Estimates only: a machine-learned model predicted what each named method would give, and no value below is a calculation or measurement. Some random noise has been added.

Our ML-r2SCAN estimate of the segregation energy (dopant energy at the best interface site minus that inside the semiconductor) for interstitial Ti sitting between the VPt2 (relaxed from COD 1538092) film and the Si(110) surface (remark: an idealized interface) is -3.12 eV.
The short answer is that the ML-r2SCAN segregation energy (best interface site versus semiconductor bulk, negative values favour pile-up) for an interface between Cu3Se2 and Si(001) containing an interstitial Cr atom (remark: an idealized interface) is about -0.7 eV.
Using ML-r2SCAN, we find that the segregation energy for an interstitial O atom at the interface of SiGe(110) with an overlayer of V3Si (remark: an idealized interface) is -1.5 eV.
[ML-r2SCAN] The interface segregation energy (lowest-energy interface site minus semiconductor bulk site) for the Ga_Si substitutional defect at the junction of amorphous SiO2 and Si(001) (remark: an idealized interface; a learned potential made the glass) is 0.14 eV.
The ML-r2SCAN value of the segregation energy for Se occupying one Ge site in the interfacial region of YIr2 (relaxed from COD 2310885)/Ge(110) (remark: an idealized interface) is about -3.3 eV.
Based on ML-r2SCAN, the dopant segregation energy (positive if the dopant prefers the semiconductor interior to every interface site) for the Ir2Si/Ge(001) heterointerface hosting Al on a host lattice site (remark: an idealized interface) is estimated at about -1.1 eV.
This section concerns one Sc atom in an interstitial position at an interface site in the Nb (bcc)/SiGe(110) stack (remark: an idealized interface), whose energy of segregation (dopant at the optimal interface site minus dopant in the semiconductor) in ML-r2SCAN is -4.24 eV.
Using ML-r2SCAN, we find that the interfacial segregation energy for interstitial Ag located at the Si(111)/TaN boundary (remark: an idealized interface) is -1.74 eV.
Result for the Hf5Ge3/Si(111) interface with the Ge_Si substitutional defect (remark: an idealized interface), ML-r2SCAN level, segregation energy (negative when the best interface site is more stable than a site inside the semiconductor): about 0.2 eV.
